Estimates for ideal, clean interfaces

| Crystal | Theory | Remark | Result |
|---|---|---|---|
| hexagonal Co(0001)/KErTe2(11-20) interface | surrogate r²SCAN+rVV10 | this method failed a lab check: work of separation | work of separation (WoS) 1.4 J m-2 |
| V3B2(100)/AlB2(10-12) interface | surrogate r²SCAN+rVV10 | - | work of separation (WoS) 4.6 J m-2 |
| Pm-3m Ni3Si(100) on R-3m BaSiF6(11-20) | surrogate r²SCAN+rVV10 | this method failed a lab check: work of separation | work of separation (WoS) 0.5 J m-2 |
| MgAl2O4(100)/Cu3NbS4(100) interface | surrogate r²SCAN+rVV10 | - | work of separation (WoS) 1 J m-2 |
| R-3m RbLaSe2(0001) on F-43m AlP(111)A | surrogate r²SCAN+rVV10 | - | work of separation (WoS) 0.2 J m-2 |
| InSbS3(001)/Cu2MgSiS4(010) interface | surrogate r²SCAN+rVV10 | - | work of separation (WoS) 0.2 J m-2 |
| Pnnm PtGe2(101) on P63/mmc Nb2AlC(0001) | surrogate r²SCAN+rVV10 | - | work of separation (WoS) 3.9 J m-2 |
| Hf(0001)/BN(110) (zinc blende type) | surrogate r²SCAN+rVV10 | this method failed its lab check | interfacial cleavage energy 2.8 J m-2 |
| Cu(100)/VB(111) interface | surrogate r²SCAN+rVV10 | - | work of separation (WoS) 3.9 J m-2 |
| YSi(111)/hexagonal BN(0001) interface | surrogate r²SCAN+rVV10 | this method failed a lab check: work of separation | work of separation (WoS) 0.3 J m-2 |
| Ti3SiC2(0001)/NdPt2(111) interface | surrogate r²SCAN+rVV10 | - | work of separation (WoS) 4.2 J m-2 |
| Co2MnSn(100)/Zr5Si3(10-10) interface | surrogate r²SCAN+rVV10 | - | work of separation (WoS) 4.4 J m-2 |